Estimates, from a fitted model

compound | ML-estimated high-frequency dielectric constant
I<sub>3</sub>PO, 4.88
Cs3B5O9, 2.41
Zn3.78GaSn1.22O7, 3.74
LiCl<sub>3</sub>F<sub>10</sub>, 2.43
NiAs<sub>2</sub>SO<sub>8</sub>, 3.12
GeP<sub>2</sub>S<sub>6</sub>, 5.2
TeC, 10.3
V0.03Sn0.97O2, 4.02